Surrogate-model predictions

Crystal; Method; Remark; n-type Schottky barrier [eV]
monolayer PbI2 on Mo(111); ML-r²SCAN+rVV10 with HSE06 band edges; this method failed a lab check; -0.32